Surrogate-model predictions

Task: estimate the ML-estimated DFT-HSE06 result for C on N's site next to Ga on Si's site in β-Si3N4 (P63/m).
Answer: binding energy (positive if they attract) (C_N(+1) + Ga_Si(0) → C_N–Ga_Si(+1)) 0.68 eV

Task: estimate the estimated DFT-HSE06 result for C on Te's site next to Cu on Zn's site in ZnTe (F-43m).
Answer: binding energy (positive if they attract) (Fermi level at the conduction band's bottom) -0.85 eV

Q: What does ML-DFT-HSE06 give for Be on Sn's site next to Nb on Sn's site in rutile SnO2 (P42/mnm)?
A: The binding energy (positive if they attract) (Be_Sn(+1) + Nb_Sn(+1) → Be_Sn–Nb_Sn(+2)) is 0.12 eV.

Q: What does ML-estimated DFT-HSE06 give for a Ge–vacancy defect pair (Ge_{In}–V_{Ga}) in CuAu-I ordered In0.5Ga0.5As (P-4m2) (ordered alloy phase)?
A: The binding energy (positive if they attract) (Fermi level at the valence band's top) is 0.38 eV.

Q: What does surrogate DFT-HSE06 give for C on O's site next to Mg on La's site in hexagonal La2O3 (P-3m1)?
A: The binding energy (positive if they attract) (C_O(-2) + Mg_La(-1) → C_O–Mg_La(-3)) is -0.14 eV.

Q: What does ML-DFT-r2SCAN give for N migration by the interstitial mechanism in In2O3 (Ia-3) (bixbyite, charge +1)?
A: The migration barrier is 1.65 eV.

Q: What does ML-DFT-HSE06 give for an Ag–vacancy defect pair (Ag_{Ga}–V_{Sb}) in zinc-blende GaSb (F-43m) (remark: shallow levels aren't counted)?
A: The transition level above valence band (-1/-3) is 0.74 eV.

Task: estimate the estimated DFT-HSE06 result for a N–Ti defect pair (N_{O}–Ti_{Sc}) in cubic Sc2O3.
Answer: binding energy (positive if they attract) (N_O(+1) + Ti_Sc(+1) → N_O–Ti_Sc(+2)) 0.16 eV